Surrogate-model predictions

formula, case, theory, binding energy (positive if they attract) (between neutral defects) [eV]
alpha-Al2O3, O atom at an interstitial site beside a Cr atom at an interstitial site, ML-HSE06, 3.17